Properties predicted by machine learning for possibly hypothetical materials (not first-principles results)

Within ML-r²SCAN and r²SCAN+rVV10, Ca₂Al₃Ag₁₅As₄S₂₀ [P2₁] is found to have a static relative permittivity of 11.8.
Within ML-r²SCAN+rVV10, Cs₆PaNb₂O₁₀ [Fmmm] is found to have an estimated E_gap of 0.00 eV.
The (130) surface of LuSc3N4 [Cmmm] was studied in ML-r²SCAN, where its IP equals 3.55 eV.
ZnS(110) covered by NbNi₃ was studied in ML-r²SCAN, where its interface energy per unit area equals 1.21 J/m2.
Within ML-r²SCAN+rVV10, the (01-18) surface of K8PaO6 [R3m] is found to have a vacuum work function of 2.10 eV.
I4/mmm BaO2(001) on Pnma Sr2Sn(001) was studied in ML-r²SCAN+rVV10 with HSE06 band edges, where its ΔEv (BaO₂ relative to Sr₂Sn) equals -2.86 eV.
Si0.8125Ge0.1875/Si on Si0.25Ge0.75(001) was studied in ML-HSE06+SOC (remark: this method failed a lab check), where its ΔEc (Si relative to Si₀.₈₁₂₅Ge₀.₁₈₇₅) equals -0.14 eV.
the a-Al₀.₆Si₀.₄O₁.₇/Ge interface was studied in ML-r²SCAN with hybrid band edges, after melting in r²SCAN (remark: this method failed a lab check), where its ΔEc (Al₀.₆Si₀.₄O₁.₇ relative to Ge) equals 3.66 eV.
Within ML-r²SCAN on a learned potential's paths, Se migration by the interstitial mechanism in CdBa3Se4 [C2/c] (path: the easiest) is found to have a diffusion barrier of 0.48 eV.
A dilute Ir solute in Bi [R-3m] was studied in ML-r²SCAN+rVV10, where its dissolution energy from the elemental solute equals 1.92 eV.
Within ML-r²SCAN+rVV10, orthorhombic Ag₂BaSnSe₄(001) covered by cubic LaSb(100) (remark: this method failed a lab check) is found to have a work of separation of 0.67 J/m2.
Within ML-r²SCAN, Mg₃ZrMnAg₂Au₁₁ [Pmc2₁] is found to have a bulk modulus B of 122 GPa.
Within ML-r²SCAN, NbVNi [Imma] is found to have an E_f of -0.17 eV atom⁻¹.
Within an ML model of a dielectric-dependent hybrid+SOC, the LaInO₃/KTaO₃ interface, pseudomorphic on KTaO₃(001) (remark: this method failed a lab check) is found to have a ΔEv (LaInO₃ relative to KTaO₃) of 0.29 eV.
Zr₂₅Te₄₈ [P3] was studied in ML-r²SCAN, where its E_f equals -1.05 eV atom⁻¹.
a cubic Na₂Se(111)/tetragonal SnO₂(101) stack was studied in ML-r²SCAN+rVV10 with HSE06 band edges, where its ΔEv (Na₂Se relative to SnO₂) equals 1.86 eV.
amorphous Sn0.6Si0.4O2 on 4H-SiC was studied in ML-r²SCAN with hybrid band edges (remark: a learned potential made the glass; this method failed a lab check), where its ΔEc (Sn₀.₆Si₀.₄O₂ relative to 4H-SiC) equals -0.93 eV.
amorphous Zn78Ti9Ga8Mo5 oxide was studied in ML-r²SCAN (remark: a learned potential made the glass), where its static dielectric constant equals 14.8.
Within ML-r²SCAN, RbC₄O₂N₂Li₃S [C2/m] is found to have a bulk modulus B of 22.2 GPa.
amorphous Ga0.8Si0.2O1.16N0.29 on 4H-SiC was studied in ML-r²SCAN with hybrid band edges (remark: a learned potential made the glass; this method failed a lab check), where its ΔEc (Ga₀.₈Si₀.₂O₁.₁₆N₀.₂₉ relative to 4H-SiC) equals -0.58 eV.
CsSrB₃O₆ [P321] was studied in ML-r²SCAN, where its me* equals 0.56 m_0.
A single Mg ↔ Zn site swap in ordered Mg₀.₈Zn₀.₂S [R3m] (charge: 0) was studied in ML-r²SCAN, where its energy cost of swapping two nearby atoms equals -0.21 eV.
Sr₂Th₂As₃P [R3̄m] was studied in ML-r²SCAN+rVV10, where its E_f equals -1.62 eV atom⁻¹.
Rb2CdSnS4 [P42/mcm] was studied in ML-r²SCAN, where its estimated E_gap equals 2.57 eV.
Within ML-PBEsol, Tb5Al3 [P63/mcm] (remark: 4f levels left out) is found to have an estimated E_gap of 0.00 eV.
Within ML-r²SCAN+rVV10 with HSE06 band edges, WC-type ZrTe(112̄0) on top of SiO₂(101) (I4̄2d) (remark: this method failed a lab check) is found to have an electron Schottky barrier of 2.67 eV.
Within ML-HSE06, C₁₃H₁₀BrNO₂ [P1̄] is found to have an estimated E_gap of 3.45 eV.
Within ML-r²SCAN with HSE06's shift, Pb₀.₀₉Te₀.₇₆Se₀.₁₅ glass (remark: a learned potential made the glass; this method failed a lab check) is found to have an estimated band gap energy by the Tauc method of 0.53 eV.
Ba₆BeCdSe₈ [I4/mmm] was studied in ML-r²SCAN+rVV10, where its elastic shear modulus equals 21.4 GPa.
Within ML-r²SCAN, AlZr₂TaC₂O₂ [R3̄m] is found to have a bulk modulus B of 218 GPa.
Within ML-r²SCAN, a dilute Mn solute in Zn [I41/amd] is found to have a dissolution energy from the elemental solute of 0.07 eV.
Within ML-r²SCAN, amorphous Ga81Al14Ge5 oxide (remark: a learned potential made the glass) is found to have a static dielectric constant of 10.7.